Surrogate-model predictions

* GeTe (11-20) [R3m] with a HgIn (01-12) [R-3m] overlayer: ML-estimated r²SCAN+rVV10 (remark: this method failed a lab check: work of separation) work of separation 0.73 J m-2
* P63/mmc ScTe(10-10) on R-3m RbErS2(0001): ML-estimated r²SCAN+rVV10 (remark: this method failed a lab check: work of separation) work of separation 0.3 J m-2
* Pnma YFeO3(110) on R-3c GaF3(01-12): ML-estimated r²SCAN+rVV10 work of separation 1.6 J m-2
* Pb (001) on top of Ca-terminated CaTiO<sub>3</sub> (010) (orthorhombic perovskite type): ML-estimated r²SCAN+rVV10 (remark: this method failed a lab check: a work of adhesion's change between two substrates) work of separation 0.41 J m-2
* Sr<sub>2</sub>TiO<sub>4</sub> (001) [I4/mmm] with a Ca (111) [Fm-3m] overlayer: ML-estimated r²SCAN+rVV10 (remark: this method failed a lab check: work of separation) work of separation 0.87 J m-2
* P-6m2 MoC(11-20) on P63mc ZnS(0001)A [4H polytype]: ML-estimated r²SCAN+rVV10 (remark: this method failed a lab check: work of separation) work of separation 1.33 J m-2
* MgGeAs<sub>2</sub> (110) [I-42d] with a TaNi<sub>2</sub> (001) [I4/mmm] overlayer: ML-estimated r²SCAN+rVV10 (remark: this method failed a lab check: work of separation) work of separation 2.82 J m-2
* Ba<sub>3</sub>SnO (100) [Pm-3m] with an Y<sub>4</sub>C<sub>5</sub> (010) [Pbam] overlayer: ML-estimated r²SCAN+rVV10 work of separation 1.55 J m-2